These calculated values have been blurred a little, so none is exact.

Density functional theory with approximate HSE06 hybrid DFT puts the metastable (-/0) charge transition level below the CBM for a vacant Ga site neighboring Hf substituting for In in IGZO (P2/m, ordered alloy) (remark: Hf_In–v_Ga can rearrange into a lower defect) at 1.68 eV.
For a system consisting of Ge diffusing interstitially in yttrium fluoride (Pnma, orthorhombic, q = +4), the approximate r2SCAN meta-GGA migration energy along [0 1 0] is about 2.3 eV.
According to approximate r2SCAN with hybrid band edges, the conduction band discontinuity (AlYO3 relative to MoS2) for an AlYO3/1L MoS2 gate stack (remark: a learned potential made the glass; this method failed its lab check) equals about 2.93 eV.
The approximate HSE06 hybrid DFT number for the (2-/-) charge transition level above the VBM of Li substituting for Ga neighboring As substituting for N in wurtzite gallium nitride (remark: As_N–Li_Ga can rearrange into a lower defect) is 1.75 eV.
If you need the valence band offset E_v(SrF2) − E_v(KO) for cubic SrF2 (111) on orthorhombic KO (111), approximate r2SCAN+rVV10 with HSE06 band edges gives about -6.30 eV.
As for monolayer SnSe2 stacked on monolayer SnS2, the conduction band offset E_c(SnSe2) − E_c(SnS2) with approximate r2SCAN+rVV10 with HSE06 band edges comes out at -0.53 eV.
Using approximate r2SCAN+rVV10 with HSE06 band edges, we find that the conduction band offset E_c(Sc2Te3) − E_c(PbS) for Fddd Sc2Te3(001) on Fm-3m PbS(110) is about 1.0 eV.
For the ΔE_seg (AlN bulk → interface) for cadmium substituted for aluminum or gallium at the interface between AlN and the GaN(0001) substrate (2D concentration of 2.85×10¹⁴ atoms per cm²), the approximate r2SCAN meta-GGA value is about -0.2 eV.
For a Pb (100) contact to 1L PtS2, the unrelaxed separation energy per unit area at the approximate r2SCAN+rVV10 level of theory is 0.92 J m-2.
According to approximate PBE0, the (0/+) charge transition level below the CBM for a vacant O site in bixbyite indium(III) oxide (remark: at or just beyond a band edge in HSE06) equals -0.18 eV.
[approximate r2SCAN with HSE06 band edges] The hole injection barrier for a Ru3Nb/SiO2 stack (remark: a learned potential made the glass; doubtful) is 5.0 eV.
[approximate HSE06 hybrid DFT] The complex binding energy for (Va_Ge-O_i)⁻ from Va_Ge⁻ + O_i⁰ (positive if bound) for O at an interstitial site neighboring a vacancy in diamond-cubic germanium is about 1.2 eV.
The table lists the approximate HSE06 hybrid DFT migration energy along [0 0 1] for Ca migration by the interstitial mechanism in HfO2 (Pca21, polar orthorhombic, charge +2) (remark: r2SCAN's barrier changed by +0.47 eV from the smaller supercell to the larger, so it may not be converged in the cell's size) as about 1.7 eV.
If you need the conduction band offset E_c(Ge) − E_c(Hg0.4375Zn0.5625S) for the Zn0.5625Hg0.4375S–Ge heterointerface, coherently strained to (110)-oriented Ge (remark: this method failed a lab check: barrier for electrons), approximate HSE06+SOC gives about 0.34 eV.
The grain boundary segregation free energy obtained with approximate r2SCAN meta-GGA for rhodium in hexagonal close-packed cobalt at 600 K is -0.3 eV.
Using approximate r2SCAN with hybrid band edges, we find that the valence band discontinuity (barrier for holes) for a B2O3/GaN gate stack (remark: a learned potential made the glass) is 2.5 eV.
